A fitted model's guesses:

Formula	Space group	System	Method	Remark	Result
Ag2HgSiS4	I-42m	lithium substituting for mercury, in the growth limit that most favours this defect	ML-r2SCAN with HSE06 band edges	further charges may be stable	formation energy ΔE_f with the Fermi level at the center of the bandgap 0.03 eV
Ca2SbI(0001) (R-3m) covered by C(100) (Fd-3m)	-	-	ML-r2SCAN+rVV10 with HSE06 band edges	-	valence band offset (film relative to the substrate) -1.41 eV
solid solution of zinc in aluminum at a temperature of 900 K	-	-	ML-r2SCAN	-	ΔG_seg at grain boundaries -0.16 eV
amorphous Zn43Sn31Al26 oxide	-	-	ML-r2SCAN+rVV10	a learned potential made the glass	formation energy per atom (E_form) -2.07 eV per atom
BaZr10HgBi4Sb3	Pmma	-	ML-r2SCAN+rVV10	-	bulk modulus K 73 GPa
C9H6Au3O9	P21/m	-	ML-r2SCAN+rVV10	-	conduction-band effective mass 1.94 m_e
4H-SiC covered by a-HfMgO3	-	-	ML-r2SCAN with hybrid band edges	a learned potential made the glass; this method failed a lab check	conduction band offset (insulator relative to the semiconductor) 0.71 eV
MgWO4 (magnesium tungstate)	P4/mnc	-	ML-HSE06	-	heat of formation -2.38 eV per atom
Li3FeReI6F	Cm	-	ML-r2SCAN+U+rVV10	-	estimated energy gap 1.42 eV
Ag3SbTe4	Pmn21	neutral Ag vacancy, Ag-rich	ML-r2SCAN	-	ΔE_f 0.36 eV
CuBS2(110) (I-42d) covered by TaN(100) (Fm-3m)	-	-	ML-r2SCAN+rVV10 with HSE06 band edges	this method failed a lab check	Schottky barrier height for electrons 1.22 eV
amorphous Si49Ti30Fe21 oxide	-	-	ML-r2SCAN+rVV10	a learned potential made the glass	mass density (ρ) 3.04 g cm⁻³